Surrogate-model predictions

## beta-Ga2O3, defect pair of a native gallium interstitial and nickel in an interstitial position (Ga_i–Ni_i)
surrogate HSE06 hybrid DFT results
remark: shallow levels aren't counted
(3+/+) transition level above the valence band: 3.52 eV

## HfO2 (space group Pca21, #29), defect pair of molybdenum at the hafnium position and sulfur at the oxygen position (Mo_Hf–S_O)
ML-predicted HSE06 hybrid DFT results
remark: shallow levels aren't counted
(4-/5-) transition level above the valence band: 5.95 eV